Si1−xGex (x = 0.40625)–InxAl1−xP (x = 0.8125) heterointerface, (001) orientation, at the in-plane lattice constant of GaAs | ML-HSE06 with spin–orbit coupling (remark: this method failed a lab check) | electron barrier from Si0.59375Ge0.40625 into In0.8125Al0.1875P: 0.39 eV
In0.1875Al0.8125As0.3125P0.5Sb0.1875–ZnxMg1−xSe (x = 0.9375) heterointerface, (001) orientation, at the in-plane lattice constant of GaP | ML-HSE06 with spin–orbit coupling (remark: this method failed a lab check) | electron barrier from In0.1875Al0.8125As0.3125P0.5Sb0.1875 into Zn0.9375Mg0.0625Se: 0.35 eV
Al0.125Ga0.875As/In0.1875Al0.8125As0.9375Sb0.0625 on GaAs(001) | ML-HSE06 with spin–orbit coupling (remark: this method failed a lab check) | electron barrier from Al0.125Ga0.875As into In0.1875Al0.8125As0.9375Sb0.0625: 0.04 eV
GaAs1−xSbx (x = 0.6875)–InAs1−xPx (x = 0.8125) heterointerface, (001) orientation, at the in-plane lattice constant of Si0.34375Ge0.65625 | ML-HSE06 with spin–orbit coupling (remark: this method failed a lab check) | electron barrier from GaAs0.3125Sb0.6875 into InAs0.1875P0.8125: -0.39 eV
InxAl1−xP (x = 0.8125)–InxGa1−xAs (x = 0.875) heterointerface, (110) orientation, at the in-plane lattice constant of In0.625Ga0.375P | ML-HSE06 with spin–orbit coupling (remark: this method failed a lab check) | electron barrier from In0.8125Al0.1875P into In0.875Ga0.125As: -0.65 eV
InxGa1−xP (x = 0.5)–AlxGa1−xAs (x = 0.625) heterointerface, (001) orientation, at the in-plane lattice constant of GaAs | ML-HSE06 with spin–orbit coupling (remark: this method failed a lab check) | electron barrier from In0.5Ga0.5P into Al0.625Ga0.375As: 0.15 eV
GaAs0.8125P0.1875/In0.0625Al0.8125Ga0.125P on In0.9375Ga0.0625P(001) | ML-HSE06 with spin–orbit coupling (remark: this method failed a lab check) | electron barrier from GaAs0.8125P0.1875 into In0.0625Al0.8125Ga0.125P: -0.02 eV
In0.375Ga0.625As0.3125P0.6875–In0.375Al0.625As0.6875Sb0.3125 heterointerface, (001) orientation, at the in-plane lattice constant of InP | ML-HSE06 with spin–orbit coupling (remark: this method failed a lab check) | electron barrier from In0.375Ga0.625As0.3125P0.6875 into In0.375Al0.625As0.6875Sb0.3125: 0.44 eV
In0.1875Al0.125Ga0.6875As0.875Sb0.125–AlxGa1−xP (x = 0.9375) heterointerface, (001) orientation, at the in-plane lattice constant of GaP | ML-HSE06 with spin–orbit coupling (remark: this method failed a lab check) | electron barrier from In0.1875Al0.125Ga0.6875As0.875Sb0.125 into Al0.9375Ga0.0625P: -0.26 eV
Ge1−xSnx (x = 0.0625)–Si heterointerface, (001) orientation, at the in-plane lattice constant of InP | ML-HSE06 with spin–orbit coupling (remark: this method failed a lab check) | electron barrier from Ge0.9375Sn0.0625 into Si: -0.36 eV
AlxGa1−xAs (x = 0.75)–In0.625Ga0.375As0.375Sb0.625 heterointerface, (110) orientation, at the in-plane lattice constant of InP | ML-HSE06 with spin–orbit coupling (remark: this method failed a lab check) | electron barrier from Al0.75Ga0.25As into In0.625Ga0.375As0.375Sb0.625: -0.36 eV
HgxMg1−xS (x = 0.0625)–Al0.75Ga0.25As0.75P0.25 heterointerface, (001) orientation, at the in-plane lattice constant of GaAs | ML-HSE06 with spin–orbit coupling (remark: this method failed a lab check) | electron barrier from Hg0.0625Mg0.9375S into Al0.75Ga0.25As0.75P0.25: 0.09 eV
In0.75Ga0.25As0.875Sb0.125–InxAl1−xSb (x = 0.125) heterointerface, (001) orientation, at the in-plane lattice constant of In0.375Al0.625Sb | ML-HSE06 with spin–orbit coupling (remark: this method failed a lab check) | electron barrier from In0.75Ga0.25As0.875Sb0.125 into In0.125Al0.875Sb: 1.50 eV
In0.1875Al0.3125Ga0.5As–ZnSe1−xTex (x = 0.125) heterointerface, (001) orientation, at the in-plane lattice constant of AlAs0.8125Sb0.1875 | ML-HSE06 with spin–orbit coupling (remark: this method failed a lab check) | electron barrier from In0.1875Al0.3125Ga0.5As into ZnSe0.875Te0.125: 0.04 eV
AlxGa1−xN (x = 0.125)–In0.1875Al0.5Ga0.3125N heterointerface, (0001) orientation, at the in-plane lattice constant of GaN | ML-HSE06 with spin–orbit coupling (remark: this method failed a lab check) | electron barrier from Al0.125Ga0.875N into In0.1875Al0.5Ga0.3125N: -0.13 eV
InxAl1−xAs (x = 0.8125)–AlxGa1−xSb (x = 0.875) heterointerface, (001) orientation, at the in-plane lattice constant of In0.125Al0.875Sb | ML-HSE06 with spin–orbit coupling (remark: this method failed a lab check) | electron barrier from In0.8125Al0.1875As into Al0.875Ga0.125Sb: 1.22 eV
ZnS–HgxMg1−xS (x = 0.3125) heterointerface, (110) orientation, at the in-plane lattice constant of GaAs | ML-HSE06 with spin–orbit coupling (remark: this method failed a lab check) | electron barrier from ZnS into Hg0.3125Mg0.6875S: -0.45 eV
AlxGa1−xAs (x = 0.1875)–Ge heterointerface, (001) orientation, at the in-plane lattice constant of GaAs | ML-HSE06 with spin–orbit coupling (remark: this method failed a lab check) | electron barrier from Al0.1875Ga0.8125As into Ge: -0.10 eV
AlxGa1−xAs (x = 0.625)–GaAs1−xPx (x = 0.25) heterointerface, (001) orientation, at the in-plane lattice constant of GaAs | ML-HSE06 with spin–orbit coupling (remark: this method failed a lab check) | electron barrier from Al0.625Ga0.375As into GaAs0.75P0.25: -0.15 eV
InxGa1−xAs (x = 0.375)–InxAl1−xAs (x = 0.625) heterointerface, (001) orientation, at the in-plane lattice constant of AlAs | ML-HSE06 with spin–orbit coupling (remark: this method failed a lab check) | electron barrier from In0.375Ga0.625As into In0.625Al0.375As: 0.28 eV
In0.5Al0.5As/GaSb on InP(001) | ML-HSE06 with spin–orbit coupling (remark: this method failed a lab check) | electron barrier from In0.5Al0.5As into GaSb: 0.38 eV
In0.8125Al0.1875As0.5P0.5/In0.375Al0.625P on GaAs(001) | ML-HSE06 with spin–orbit coupling (remark: this method failed a lab check) | electron barrier from In0.8125Al0.1875As0.5P0.5 into In0.375Al0.625P: 0.17 eV
In0.5625Al0.4375As0.875Sb0.125–InAs heterointerface, (110) orientation, at the in-plane lattice constant of InP | ML-HSE06 with spin–orbit coupling (remark: this method failed a lab check) | electron barrier from In0.5625Al0.4375As0.875Sb0.125 into InAs: -0.55 eV
AlxGa1−xAs (x = 0.6875)–CdxMg1−xS (x = 0.8125) heterointerface, (001) orientation, at the in-plane lattice constant of InP | ML-HSE06 with spin–orbit coupling (remark: this method failed a lab check) | electron barrier from Al0.6875Ga0.3125As into Cd0.8125Mg0.1875S: -0.64 eV